# Surrogate-model predictions (not first-principles results)

We ran ML-r²SCAN on orthorhombic Sr2La4AlSi5Ag6 (Pmm2, orthorhombic) and found that its stiffness matrix element C12 is 42 GPa.

We ran ML-r2SCAN+rVV10 and r2SCAN on tetragonal Ba2Ca2AsSbSe (I4mm, tetragonal) and found that its stiffness matrix element C12 is 12 GPa.

We ran ML-r2SCAN+rVV10 on BaLaAgS3 (Cmcm) and found that its stiffness matrix element C12 is 35 GPa.

When Ti3NiIr2Al3 (P-62m) is calculated with ML-r²SCAN, the stiffness matrix element C12 is 122 GPa.

When triclinic AlH5C6OS2 (P-1, triclinic) is calculated with ML-r2SCAN+rVV10, the stiffness matrix element C12 is 9 GPa.

We ran ML-r²SCAN on trigonal Ca2Ru (P-3, trigonal) and found that its stiffness matrix element C12 is 26 GPa.

We ran ML-r2SCAN+rVV10 and r2SCAN on Mg3SeTe2 (R-3) and found that its stiffness matrix element C12 is 32 GPa.

We ran ML-r²SCAN on HfPa7BiP14 (P4/nmm) and found that its stiffness matrix element C12 is 76 GPa.

When orthorhombic Mn4Cu3Zn (Pmm2, orthorhombic) is calculated with ML-r²SCAN, the stiffness matrix element C12 is 91 GPa.

We ran ML-r2SCAN+rVV10 on hexagonal La2PdSb2 (P63/mmc, hexagonal) and found that its stiffness matrix element C12 is 68 GPa.

When HfCo3Zn2 (P4/mmm) is calculated with ML-r²SCAN, the stiffness matrix element C12 is 92 GPa.

We ran ML-r²SCAN on orthorhombic SnNbO3F (Pna21, orthorhombic) and found that its stiffness matrix element C12 is 26 GPa.

We ran ML-r2SCAN+U on monoclinic FeGa2SbO6 (C2/c, monoclinic) and found that its stiffness matrix element C12 is 82 GPa.

We ran ML-r²SCAN on hexagonal HfPd6Mg2 (P-62m, hexagonal) and found that its stiffness matrix element C12 is 124 GPa.

We ran ML-r²SCAN on orthorhombic TiTaCr (Cmcm, orthorhombic) and found that its stiffness matrix element C12 is 99 GPa.

When tetragonal PdAlSn (P4/nmm, tetragonal) is calculated with ML-r²SCAN, the stiffness matrix element C12 is 81 GPa.

When tetragonal CaPd2LiGe (P4/nmm, tetragonal) is calculated with ML-r²SCAN, the stiffness matrix element C12 is 57 GPa.

We ran ML-r²SCAN on SrLuAl2Si3C (Cmmm) and found that its stiffness matrix element C12 is 46 GPa.

When monoclinic LiPt2S4 (P2/m, monoclinic) is calculated with ML-r²SCAN, the stiffness matrix element C12 is 47 GPa.

When orthorhombic Mg2AuAl (Pmc21, orthorhombic) is calculated with ML-r²SCAN, the stiffness matrix element C12 is 53 GPa.

We ran ML-r2SCAN+U on triclinic SiTaV2O6 (P1, triclinic) and found that its stiffness matrix element C12 is 136 GPa.

When rhombohedral ScYP2 (R-3m, rhombohedral) is calculated with ML-r²SCAN, the stiffness matrix element C12 is 47 GPa.

We ran ML-r²SCAN on tetragonal LaIrGe2 (P4/mmm, tetragonal) and found that its stiffness matrix element C12 is 74 GPa.

When monoclinic ZrTi2N3F3 (P21/c, monoclinic) is calculated with ML-r²SCAN, the stiffness matrix element C12 is 98 GPa.

We ran ML-r²SCAN on cubic TaZnCoNi4Pd5 (F-43m, cubic) and found that its stiffness matrix element C12 is 165 GPa.

When tetragonal Ti8Si (I4/mmm, tetragonal) is calculated with ML-r²SCAN, the stiffness matrix element C12 is 64 GPa.

When trigonal ScZrC (P3m1, trigonal) is calculated with ML-r²SCAN, the stiffness matrix element C12 is 57 GPa.

When V2CrGa3Si4MoC (P-1) is calculated with ML-r²SCAN, the stiffness matrix element C12 is 84 GPa.

We ran ML-r²SCAN on tetragonal TaAlNi15Te2Pt8Au (I4/m, tetragonal) and found that its stiffness matrix element C12 is 146 GPa.

We ran ML-r²SCAN on trigonal HfZr7Ti3V2C11 (P-3m1, trigonal) and found that its stiffness matrix element C12 is 107 GPa.

We ran ML-r²SCAN on rhombohedral LaAuAl4Ge2 (R-3m, rhombohedral) and found that its stiffness matrix element C12 is 57 GPa.

We ran ML-r²SCAN on triclinic Sr3Ca10Zn24Ga18 (P1, triclinic) and found that its stiffness matrix element C12 is 36 GPa.